Rb2Ge2Se5 (C2/c), (110) surface, from the bulk band edges by ML-r²SCAN+rVV10 -> IP 5.10 eV
InLa2N3 (C2/c), (1 0 -1) facet, from the bulk band edges by ML-r²SCAN -> IP 3.53 eV
CaMn6O12Zn5 (P-1), (-2 1 2) facet, from the bulk band edges by ML-HSE06 -> IP 4.80 eV
Mo2O8RbY (P2/c), (0 1 0) facet, from the bulk band edges by ML-r²SCAN -> IP 6.52 eV
Cs2F6V (Fm-3m), (1 1 1) facet, from the bulk band edges by ML-HSE06 -> IP 6.61 eV
ClCuLaNb2O7 (P4/mmm), (0 0 1) facet, from the bulk band edges by ML-r²SCAN -> IP 7.25 eV
BeO8SnV2 (C2/c), (1 1 0) facet, from the bulk band edges by ML-r²SCAN -> IP 9.49 eV
BiCsMgSe3 (Cmcm), (0 1 0) facet, from the bulk band edges by ML-HSE06 -> IP 3.59 eV
C12H6O3 (C2/c), (0 1 0) facet, from the bulk band edges by ML-r²SCAN -> IP 5.67 eV
BiO5PPb (C2/m), (0 0 1) facet, from the bulk band edges by ML-r²SCAN -> IP 6.39 eV
Cl4PtRb2 (P4/mmm), (2 1 2) facet, from the bulk band edges by ML-r²SCAN+rVV10 -> IP 5.16 eV
Ba2SrSb4 (Fdd2), (010) surface, from the bulk band edges by ML-HSE06 -> IP 3.63 eV
NaAgSiF6 (P212121), (001) surface, from the bulk band edges by ML-r²SCAN -> IP 6.28 eV
Ag2Au6CrS6Tl (R-3m), (10-110) facet, from the bulk band edges by ML-HSE06 -> IP 6.05 eV
MgO6Sr5 (C2/m), (1 0 -1) facet, from the bulk band edges by ML-r²SCAN -> IP 3.86 eV
TlNaS (Pnma), (101) surface, from the bulk band edges by ML-HSE06 -> IP 4.03 eV
O7Tl2U2 (C2/m), (1 3 1) facet, from the bulk band edges by ML-r²SCAN+U -> IP 5.97 eV
AgAs2Ga3Te2 (P-4m2), (0 0 1) facet, from the bulk band edges by ML-HSE06 -> IP 4.55 eV
Ce2P2S9Sn (Cc), (1 0 0) facet, from the bulk band edges by ML-r²SCAN+rVV10 -> IP 5.48 eV
BaBi2In2TiO9 (Cmmm), (110) surface, from the bulk band edges by ML-HSE06 -> IP 5.86 eV
BrHOSr (Pnma), (2 1 0) facet, from the bulk band edges by ML-r²SCAN -> IP 6.67 eV
H5C11N2F3 (P2_1/c), (0 0 1) facet, from the bulk band edges by ML-r²SCAN -> IP 6.20 eV
GaO9V3 (Pmc2_1), (2 1 0) facet, from the bulk band edges by ML-r²SCAN -> IP 8.92 eV
RbScW2O8 (P2/c), (100) surface, from the bulk band edges by ML-r²SCAN -> IP 4.71 eV
C6H14N8O2 (C2/c), (2 2 1) facet, from the bulk band edges by ML-r²SCAN -> IP 6.43 eV
wurtz-stannite Ag2CdGeS4, (1 1 0) facet, from the bulk band edges by ML-r²SCAN -> IP 5.59 eV
CuO6SeY2 (P2_1/c), (1 0 -1) facet, from the bulk band edges by ML-HSE06 -> IP 5.91 eV
As2Co4O11 (P-1), (1 0 -2) facet, from the bulk band edges by ML-HSE06 -> IP 8.20 eV
Br2Cs4O (C2/c), (1 0 1) facet, from the bulk band edges by ML-r²SCAN+rVV10 -> IP 2.51 eV
BaZn2P2 (P-3m1), (10-11) surface, from the bulk band edges by ML-HSE06 -> IP 3.68 eV
BaZnP2S7 (P-1), (001) surface, from the bulk band edges by ML-HSE06 -> IP 6.62 eV
GeRhS3 (P-31m), (2-1-15) facet, from the bulk band edges by ML-HSE06 -> IP 6.12 eV